| compound | space group | method | remark | result |
|---|---|---|---|---|
| GeMg2Sb4Sn | Pc | ML-r2SCAN+rVV10 | - | predicted E_gap 0.63 eV |
| Rb2S2 (dirubidium disulfide) | P-62m | ML-r2SCAN and r2SCAN+rVV10 | - | ε_s 5.07 |
| amorphous 95SiO2-5CaO (mol%) | - | ML-r2SCAN+rVV10 | a learned potential made the glass | formation energy -2.99 eV atom⁻¹ |
| cobalt manganese oxide CoMn2O5 | Pm | ML-r2SCAN+U+rVV10 | - | hole eff. mass 3.6 m_0 |